Estimates, from a fitted model

# ML-estimated elastic stiffness c_13 [gigapascals]; ML-estimated coefficient of linear thermal expansion [10⁻⁶/K]; ML-estimated ΔH_f [eV/atom]; ML-estimated Debye temperature [K]; ML-estimated thermal conductivity λ [W/(cm K)]
Cr2.82Si1.18 (chromium silicide), 56 10.0 -0.29 690 0.146
ZrMn2Ge2, 64 12.4 -0.51 412 0.063
MnCl (manganese chloride), 16 25.9 -1.04 231 0.0265
intermetallic Tl0.9In0.1, 31 30.6 -0.01 79.7 0.304
intermetallic V5Pb3, 49 13.0 0.04 242 0.0445
NGa2, 55 12.8 -0.28 402 0.282
Cu0.01Hg0.99S (copper mercury sulfide), 29 17.8 -0.27 142 0.0099